Estimates from a network trained on simulations for possibly hypothetical materials (not simulated directly)

Compound	Space group	Case	Theory	Work function [eV]
Mn5Sb4	I4/mmm	(411) facet	ML-r²SCAN	4.42
V4SnAlC2	P-6m2	(0001) facet	ML-r²SCAN	4.66
ZrTaMo	Imma	(001) facet	ML-r²SCAN	3.70
Y5Hg2In	I4/mmm	(112) surface	ML-r²SCAN	3.26